Estimated by a model fitted to DFT

Task: estimate the estimated r2SCAN+rVV10 result for a film of Ta2GaC(0001) (P6_3/mmc) on SrSe(100) (Fm-3m) (remark: this method failed a lab check: work of separation).
Answer: work of separation 1.2 J/m²

Q: What does estimated r2SCAN+rVV10 give for a film of Sb2S3(100) (Pnma) on CaGeN2(001) (I-42d)?
A: The work of separation is 0.85 J/m².

Task: estimate the estimated r2SCAN+rVV10 result for a film of Sr2Si(001) (Pnma) on PtS(112) (P4_2/mmc).
Answer: work of separation 2.34 J/m²

Q: What does estimated r2SCAN+rVV10 give for a film of TaS2(0001) (P6_3/mmc) on TaC(100) (Fm-3m)?
A: The work of separation is 1.17 J/m².

Task: estimate the estimated r2SCAN+rVV10 result for the Sb(0001)/WSi2(110) (molybdenum disilicide structure) interface (remark: this method has passed no lab check, and failed one on pairs that react).
Answer: work of separation 1.46 J/m²

Q: What does estimated r2SCAN+rVV10 give for a film of PdAs2(110) (Pa-3) on Ta2N(10-10) (P-31m)?
A: The work of separation is 2.7 J/m².

Q: What does estimated r2SCAN+rVV10 give for a film of ScAl3(111) (Pm-3m) on MgO(100) (Fm-3m) (remark: this method failed a lab check: work of separation)?
A: The work of separation is 0.73 J/m².

Task: estimate the estimated r2SCAN+rVV10 result for a film of Cr3C2(001) (Pnma) on Cs2PtC2(10-10) (P-3m1) (remark: this method failed a lab check: work of separation).
Answer: work of separation 0.85 J/m²

Task: estimate the estimated r2SCAN+rVV10 result for a film of ZrSe3(001) (P2_1/m) on Rb2PtC2(10-10) (P-3m1).
Answer: work of separation 0.41 J/m²

Q: What does estimated r2SCAN+rVV10 give for a film of Ba3In2O6(001) (I4/mmm) on SrHfO3(010) (Pnma)?
A: The work of separation is 2.72 J/m².

Q: What does estimated r2SCAN+rVV10 give for a film of YRh2(110) (Fd-3m) on CrSb(0001) (P6_3/mmc)?
A: The work of separation is 3.24 J/m².

Q: What does estimated r2SCAN+rVV10 give for the Ca(001)/V-terminated VB2(0001) (aluminium diboride structure) interface (remark: this method has passed no lab check, and failed one on pairs that react)?
A: The work of separation is 1.95 J/m².

Q: What does estimated r2SCAN+rVV10 give for Pm-3m BaMoO3(110) on P63/mmc Zr(10-11)?
A: The work of separation is 3.01 J/m².

Q: What does estimated r2SCAN+rVV10 give for a film of SrTl(100) (Pm-3m) on Ta2B(001) (I4/mcm)?
A: The work of separation is 2.66 J/m².

Task: estimate the estimated r2SCAN+rVV10 result for a film of Ag(111) (Fm-3m) on SrTl(110) (Pm-3m).
Answer: work of separation 1.64 J/m²

Q: What does estimated r2SCAN+rVV10 give for a film of SnSe(100) (Pnma) on Ca2Nb2O7(110) (Fd-3m)?
A: The work of separation is 0.33 J/m².

Task: estimate the estimated r2SCAN+rVV10 result for a film of NiAs(10-10) (P6_3/mmc) on GeAsSe(001) (Pnna) (remark: this method failed a lab check: work of separation).
Answer: work of separation 0.29 J/m²

Task: estimate the estimated r2SCAN+rVV10 result for a film of Rh(111) (Fm-3m) on Co2FeSi(111) (Fm-3m).
Answer: work of separation 4.95 J/m²

Task: estimate the estimated r2SCAN+rVV10 result for a film of Tl(10-10) (P6_3/mmc) on HoS(100) (Fm-3m).
Answer: work of separation 0.9 J/m²

Q: What does estimated r2SCAN+rVV10 give for Os(0001) on BeAl2O4(101) (olivine structure) (remark: this method failed a lab check: a work of adhesion's change between two substrates)?
A: The work of separation is 1.39 J/m².

Task: estimate the estimated r2SCAN+rVV10 result for a film of VB2(10-11) (P6/mmm) on Gd2BiO2(001) (I4/mmm).
Answer: work of separation 2.66 J/m²

Q: What does estimated r2SCAN+rVV10 give for Fm-3m Pb(111) on F-43m BeS(110) (remark: this method failed a lab check: work of separation)?
A: The work of separation is 0.37 J/m².

Q: What does estimated r2SCAN+rVV10 give for the CoAl(110)/Y2O3(110) (bixbyite structure) interface (remark: this method failed a lab check: a work of adhesion's change between two substrates)?
A: The work of separation is 1.78 J/m².

Task: estimate the estimated r2SCAN+rVV10 result for a film of CdS(10-10) (P6_3mc) on PbClF(001) (P4/nmm).
Answer: work of separation 0.33 J/m²